Estimated by a model fitted to DFT

hcp Lu (0001)/cubic RbH (100) junction by estimated r2SCAN+rVV10 (remark: this method failed a lab check: work of separation) -> ideal work of separation (W_sep) 1.01 J m⁻²
Ce (001)/HfN (110) by estimated r2SCAN+rVV10 (remark: this method has passed no lab check, and failed one on pairs that react) -> separation work 3.13 J m⁻²
orthorhombic Zr₃AlN (001)/hexagonal TaB₂ (10-11) junction by estimated r2SCAN+rVV10 -> ideal work of separation (W_sep) 3.24 J m⁻²
tetragonal ZrS (001)/orthorhombic PdSi (011) junction by estimated r2SCAN+rVV10 -> ideal work of separation (W_sep) 1.07 J m⁻²
hexagonal Co (0001)/wurtz-stannite Cu₂HgSiSe₄ (010) junction by estimated r2SCAN+rVV10 (remark: this method failed a lab check: work of separation) -> ideal work of separation (W_sep) 1.56 J m⁻²
orthorhombic HfSi (110)/tetragonal Ba₄As₂O (001) junction by estimated r2SCAN+rVV10 (remark: this method failed a lab check: work of separation) -> ideal work of separation (W_sep) 1.32 J m⁻²
Fm-3m Al(100) on I4/mcm TiSb2(112) by estimated r2SCAN+rVV10 -> ideal work of separation (W_sep) 1.56 J m⁻²
fcc Ni (110)/tetragonal V₈N (100) junction by estimated r2SCAN+rVV10 -> ideal work of separation (W_sep) 5.61 J m⁻²
Sc (0001)/WSi₂ (110) by estimated r2SCAN+rVV10 (remark: this method has passed no lab check, and failed one on pairs that react) -> separation work 3.73 J m⁻²
Fm-3m Co2FeSi(100) on I4/mcm W2B(211) by estimated r2SCAN+rVV10 -> ideal work of separation (W_sep) 5.02 J m⁻²
Fm-3m Ni(100) on Pnma MoO3(100) by estimated r2SCAN+rVV10 (remark: this method failed a lab check: work of separation) -> ideal work of separation (W_sep) 1.56 J m⁻²
hexagonal BeO (10-10)/rhombohedral RbTbSe₂ (10-14) junction by estimated r2SCAN+rVV10 -> ideal work of separation (W_sep) 0.7 J m⁻²
cubic CoGa (110)/orthorhombic Pb₃O₄ (100) junction by estimated r2SCAN+rVV10 (remark: this method failed a lab check: work of separation) -> ideal work of separation (W_sep) 1.52 J m⁻²
hexagonal PtSn (10-10)/hexagonal VB₂ (10-12) junction by estimated r2SCAN+rVV10 -> ideal work of separation (W_sep) 2.48 J m⁻²
rock-salt NiO (100)/monoclinic MgGeO₃ (11-1) junction by estimated r2SCAN+rVV10 -> ideal work of separation (W_sep) 1.14 J m⁻²
tetragonal TiSb₂ (110)/tetragonal Ti₅Te₄ (100) junction by estimated r2SCAN+rVV10 -> ideal work of separation (W_sep) 1.13 J m⁻²
P-3m1 MgCl2(0001) on R-3m YOF(0001) by estimated r2SCAN+rVV10 -> ideal work of separation (W_sep) 0.32 J m⁻²
tetragonal MoO₂ (100)/rhombohedral CaCO₃ (10-14) junction by estimated r2SCAN+rVV10 (remark: this method failed a lab check: work of separation) -> ideal work of separation (W_sep) 0.81 J m⁻²
α-Pt₂Si (101)/cubic Ag₂O (100) junction by estimated r2SCAN+rVV10 (remark: this method failed a lab check: work of separation) -> ideal work of separation (W_sep) 2.01 J m⁻²
cubic ScSb (100)/rhombohedral InSe (0001) junction by estimated r2SCAN+rVV10 (remark: this method failed a lab check: work of separation) -> ideal work of separation (W_sep) 0.21 J m⁻²
CsCl-type PrHg (100)/cubic ScS (100) junction by estimated r2SCAN+rVV10 -> ideal work of separation (W_sep) 1.75 J m⁻²
orthorhombic RuB₂ (001)/cubic ZrRh₃ (111) junction by estimated r2SCAN+rVV10 -> ideal work of separation (W_sep) 4.44 J m⁻²
tetragonal Mn₃Ga (001)/orthorhombic SiS₂ (110) junction by estimated r2SCAN+rVV10 (remark: this method failed a lab check: work of separation) -> ideal work of separation (W_sep) 1.19 J m⁻²
Pu2C3-type Y₂C₃ (100)/cubic RuAl (100) junction by estimated r2SCAN+rVV10 -> ideal work of separation (W_sep) 3.55 J m⁻²